Estimates, from a fitted model

For each compound: ML-estimated Debye θ [K]; ML-estimated hardness [HV]; ML-estimated Young's modulus [GPa]; ML-estimated fusion temperature [kelvins]
Sr2CuTe0.94W0.06O6 390, 772, 140, 1700
Mg(NbSn)6 340, 509, 183, 1700
GdMo2Si2C 400, 736, 237, 2100
RbTeO4 280, 278, 68, 1000
GaBMo 560, 889, 325, 1800
Cu0.0475Ag0.0025ZrTe3 180, 174, 48.5, 1400
TiO3 530, 688, 130, 1200
SrCo2 (Fd-3m, #227) 240, 304, 69, 1200